Estimates, from a fitted model

# ML-estimated average volume per atom [Å^3]; ML-estimated Young modulus [GPa]; ML-estimated Debye temperature [kelvins]; ML-estimated bulk modulus [GPa]
AuCeCl6 = 28, 17.9, 140, 14
Mn3Cu0.17Zn0.83N0.95 = 12.1, 210, 450, 130
CsBe4Al4Ga12O28 (P-43m, No. 215) = 10.5, 208, 580, 170
YMg3 = 25, 65, 360, 44
Fe23O6 = 11.4, 115, 300, 140
Li2Mg(SeO4)2·2H2O = 10.3, 68, 430, 41
BFeLa = 17.7, 86, 280, 69
Ho2P2Hg = 23, 106, 250, 75
Tl0.6Rb1.4W2O7 = 15.7, 78, 260, 62
Cs2B5AuS11 = 24, 25.5, 200, 18
BaGa2O3S = 17.6, 89, 340, 72
Cs2NaCeB2O6 = 16.3, 63, 290, 54
Ni4As2O9 = 10.5, 180, 540, 160
CsZnAs3O9 = 15.7, 71, 320, 49
Y2Hf3Sb4 = 24, 128, 240, 90
Na2PdH6C4O3N4 = 12.4, 21.2, 270, 17
La2Fe25As12 = 13.9, 131, 320, 130
SnP2Se7 = 27, 27.0, 170, 19
O6H5Br = 10.5, 22.3, 270, 15
Cd4RbSe18Tb9 = 28, 53, 190, 56
Ca2VSn0.7P2.3O11 = 12.2, 117, 510, 100
TmAlGeO5 = 11.3, 207, 530, 160
Tl2NiPt4C4 = 14.9, 133, 230, 140
Rb2RuCl6 = 27, 18.2, 150, 15
CaHgMg = 26, 51, 210, 39
LaP2Si2H8O6 = 11.9, 44.0, 360, 32